All results below come from a machine-learned surrogate that estimates what the named method would give; none is a calculation or measurement. Some random noise has been added.

Property: segregation energy (energy change on moving the dopant from inside the semiconductor to its most stable interface site); system: an extra Cu atom between lattice sites at the interface between Pd5B2 (relaxed from COD 1525620) and Si(111) (remark: an idealized interface); estimated r2SCAN meta-GGA value: -1.4 eV.
The estimated r2SCAN meta-GGA number for the interfacial segregation energy (energy at the preferred interface site, taking the semiconductor interior as zero) of the GdSi (FeB type)/SiGe(100) heterointerface hosting the Cr_i defect (remark: an idealized interface) is about -3.5 eV.
For reference, the estimated r2SCAN meta-GGA interface segregation energy for a single S atom replacing Ge at the Ge(110) face beneath a layer of La (remark: an idealized interface) is about -3.9 eV.
The estimated r2SCAN meta-GGA value of the interface segregation energy (referenced to the dopant inside the semiconductor, negative if the best interface site attracts it) for a single Sb atom replacing Ge at the junction of amorphous SiO2 and Ge(100) (remark: an idealized interface; a learned potential made the glass) is -0.3 eV.
Estimated r2SCAN meta-GGA puts the dopant segregation energy for one Pd atom in an interstitial position at the Si(110) face beneath a layer of Yb (fcc) (remark: an idealized interface) at -2.78 eV.
With estimated r2SCAN meta-GGA, the segregation energy (final minus initial energy as the dopant leaves the semiconductor interior for the best interface site) for an interstitial Li atom at the YB12 (relaxed from COD 2310102)/Si(110) interface (remark: an idealized interface) is -0.9 eV.
